Within ML-r2SCAN+rVV10, LaSF in Pnma, orthorhombic is found to have an estimated bandgap energy of 2.71 eV.
Within ML-r²SCAN, InCuRuSc in Pmmm, orthorhombic is found to have an estimated bandgap energy of 0.00 eV.
Within ML-r2SCAN+rVV10, SbH16C12Se2Br2N6 in P21/c is found to have an estimated bandgap energy of 1.32 eV.
Bi₂Ga₃NiSc₃ in P6̄2m, hexagonal was studied in ML-r²SCAN, where its estimated bandgap energy equals 0.00 eV.
Within ML-r²SCAN, Dy₂TeO₆ in C2/c, monoclinic (remark: 4f levels left out) is found to have an estimated bandgap energy of 3.34 eV.
Sn₃₂Ni₃Co₁₄U₃La₇ in Pnma, orthorhombic was studied in ML-r²SCAN, where its estimated bandgap energy equals 0.00 eV.
Within ML-r²SCAN, FeCeC₂ in Cc, monoclinic is found to have an estimated bandgap energy of 0.00 eV.
Within ML-r2SCAN+U, Gd₂Ce₈O₁₉ in P4̄m2, tetragonal is found to have an estimated bandgap energy of 2.07 eV.
Within ML-r2SCANh, CdMg₁₅C₈ in F4̄3m, cubic is found to have an estimated bandgap energy of 1.43 eV.
Within ML-r2SCAN+U+rVV10, CoLi₅Cl₈ in Cmmm, orthorhombic is found to have an estimated bandgap energy of 2.29 eV.
Ga₄Ru₃Mn in Pm, monoclinic was studied in ML-r²SCAN, where its estimated bandgap energy equals 0.00 eV.
Ti₃Al₂O₂N₄ in R3̄m, rhombohedral was studied in ML-r²SCAN, where its estimated bandgap energy equals 0.00 eV.
Sr5Ca3Sn3Sb3Rh6 in P-6m2 was studied in ML-r²SCAN, where its estimated bandgap energy equals 0.00 eV.
Within ML-r²SCAN, Al₂Re₃Ti₂ in I4/mmm, tetragonal is found to have an estimated bandgap energy of 0.00 eV.
Within ML-r²SCAN, SnIrNiLaP in P1, triclinic is found to have an estimated bandgap energy of 0.00 eV.
Al₂Ba₆TeO₁₂ in Fmmm, orthorhombic was studied in ML-r2SCAN+rVV10, where its estimated bandgap energy equals 3.08 eV.